Surrogate-model predictions

low quartz (SiO2), complex of arsenic substituting for oxygen and a Cu_i interstitial by ML-estimated HSE06 (remark: shallow levels aren't counted) → energy of the 0/-2 transition above the valence band top 6.77 eV
monoclinic HfO2, single Fe atom replacing Hf and one Li atom in place of a host Hf atom side by side by ML-HSE06 (remark: shallow levels aren't counted) → transition level above valence band (0/-1) 1.04 eV
tetragonal SrTiO3 (I4/mcm), Ca_Ti-Ta_Ti complex by ML-HSE06 (remark: shallow levels aren't counted) → ε(+1/-1) above the valence band maximum 0.8 eV
α-Al2O3, Ta_Al substitutional defect in the first coordination shell of Ge substituting for Al by ML-predicted HSE06 (remark: shallow levels aren't counted) → ε(+3/+2) above the valence band maximum 4.17 eV
HfSiO4 (I41/amd), one B atom in place of a host Si atom immediately neighbouring the As_Si substitutional defect by surrogate HSE06 (remark: shallow levels aren't counted) → thermodynamic 0/-2 level above the valence band 4.87 eV
HfZrO4 (Pc), one Zn atom in place of a host Hf atom in the first coordination shell of the La_Hf substitutional defect, an ordered alloy by ML-HSE06 (remark: shallow levels aren't counted) → ε(0/-1) − E_V 0.94 eV
wurtzite AlN, Li_i interstitial next to interstitial Na by ML-estimated HSE06 (remark: shallow levels aren't counted) → ε(+2/0) above the valence band maximum 4.67 eV
4H-SiC, pair made of a Ca atom occupying a Si lattice site and a vanadium atom occupying a Si lattice site by ML-predicted HSE06 (remark: shallow levels aren't counted) → charge-state transition level (+/0) referenced to the VBM 0.58 eV
zinc-blende GaAs (F-43m), Br on As's site next to Mo on Ga's site by ML-HSE06 (remark: shallow levels aren't counted) → transition level above valence band (+2/+1) 0.41 eV
β-Ga2O3 (C2/m), Mo at a site normally held by Ga immediately neighbouring the C_Ga substitutional defect by surrogate HSE06 (remark: shallow levels aren't counted) → +4/+3 level, VBM-referenced 1.28 eV
bulk 2H-MoS2, Mn_Mo-Co_i complex by ML-HSE06 (remark: shallow levels aren't counted) → +1/0 level relative to the VBM 0.32 eV
beta-Si3N4 (P63/m), 1NN complex of a vacancy left by a missing Si atom with P on the N sublattice by ML-estimated HSE06 (remark: shallow levels aren't counted) → transition level above valence band (-3/-4) 4.25 eV
zinc-blende InP (F-43m), complex of La in place of one In atom and interstitial Ni by ML-predicted HSE06 (remark: shallow levels aren't counted) → transition level above valence band (+1/0) 0.42 eV
diamond-cubic Ge, Be atom occupying a Ge site next to a Be atom occupying a Ge site by surrogate HSE06 (remark: shallow levels aren't counted) → -1/-2 thermodynamic level (from VBM) 0.12 eV
zinc-blende ZnTe, F_Te-V_Zn complex by surrogate HSE06 (remark: shallow levels aren't counted) → 0/-1 level, VBM-referenced 0.2 eV
diamond cubic elemental silicon (Fd-3m), defect pair of substitutional antimony and the vanadium interstitial by ML-hybrid DFT (HSE06) (remark: shallow levels aren't counted) → E(+1/0) - E_VBM 0.95 eV
InGaZnO4 (P2/m), nearest-neighbour pair of the Ag-on-Zn substitution and Ag substituting for Zn, an ordered alloy by ML-estimated HSE06 (remark: shallow levels aren't counted) → energy of the +1/0 transition above the valence band top 0.33 eV
α-quartz GeO2 (P3121), substitutional S on the O sublattice paired with a N atom at an interstitial site by ML-estimated HSE06 (remark: shallow levels aren't counted) → location of ε(+1/0) above the valence band edge 3.02 eV
wurtzite BeO, Ge_Be-Cl_i pair by surrogate HSE06 (remark: shallow levels aren't counted) → +1/-1 thermodynamic level (from VBM) 5.77 eV
rock-salt MgO, Ca_Mg-O_Mg pair by ML-estimated HSE06 (remark: shallow levels aren't counted) → thermodynamic +1/0 level above the valence band 2.75 eV
rhombohedral LaAlO3 (R-3c), substitutional Sn on the Al site as a nearest neighbour of C at a site normally held by Al by ML-predicted HSE06 (remark: shallow levels aren't counted) → +4/+3 level, VBM-referenced 0.12 eV
rutile TiO2 (P42/mnm), complex of As replacing an O atom and a Mo atom occupying a Ti site by estimated HSE06 (remark: shallow levels aren't counted) → 0/-1 level relative to the VBM 2.91 eV